Estimates for ideal, clean interfaces

Compound; Functional; Remark; Work of separation [J/m²]
I4/mcm W5Si3(101) on P42/mnm ZnF2(101); ML-estimated r2SCAN+rVV10; this method failed a lab check: work of separation; 1.47
MoB(001) [I41/amd] on a W(100) [Pm-3n] substrate; ML-estimated r2SCAN+rVV10; -; 6.16
P4/mmm MnPt(110) on P63/mmc MnBi(10-10); ML-estimated r2SCAN+rVV10; -; 1.96
TbMg(110) [Pm-3m] on a Lu2WO6(101) [P2/c] substrate; ML-estimated r2SCAN+rVV10; this method failed a lab check: work of separation; 2.38
Ta3Al2C(100) [P4132] on a Mo3Si(100) [Pm-3n] substrate; ML-estimated r2SCAN+rVV10; -; 5.12
GdGaO3(001) [Pnma] on a KLaO2(10-14) [R-3m] substrate; ML-estimated r2SCAN+rVV10; -; 1.11
C2/m Nb2Se(100) on Fm-3m NiSi2(110); ML-estimated r2SCAN+rVV10; -; 1.93
Pm-3m TmAu(100) on I4/mmm ZrAl3(001); ML-estimated r2SCAN+rVV10; -; 2.82
MoO3(100) [Pnma] on a SrNb6O16(010) [Amm2] substrate; ML-estimated r2SCAN+rVV10; -; 0.47
LuRh2(111) [Fd-3m] on a LiO(0001) [P63/mmc] substrate; ML-estimated r2SCAN+rVV10; this method failed a lab check: work of separation; 4.66
Ti6O(10-10) [P-31c] on a V3Sn(100) [Pm-3n] substrate; ML-estimated r2SCAN+rVV10; -; 4.43
F-43m ZnS(110) on Pnma SrH2(100); ML-estimated r2SCAN+rVV10; -; 1.08
Sc3InN(110) [Pm-3m] on a Ru5Si3(010) [Pbam] substrate; ML-estimated r2SCAN+rVV10; -; 3.64
Ti3Al(0001) [P63/mmc] on a BaMoO3(111) [Pm-3m] substrate; ML-estimated r2SCAN+rVV10; -; 3.22
Ti4O5(100) [I4/m] on a FeAl6(100) [Cmcm] substrate; ML-estimated r2SCAN+rVV10; -; 2.29
Yb3Si5(10-11) [P-62m] on a CdS(11-20) [P63mc] substrate; ML-estimated r2SCAN+rVV10; this method failed a lab check: work of separation; 1.34